Properties predicted by machine learning for possibly hypothetical materials (not simulated directly):

When CaHfN2 in P63/mmc, #194 is calculated with ML-evGW0, the predicted energy band gap is 1.9 eV.

We ran ML-hybrid DFT (HSE06) on TlBaCrTe5 in I4/mcm, #140 and found that its predicted energy band gap is 0.0 eV.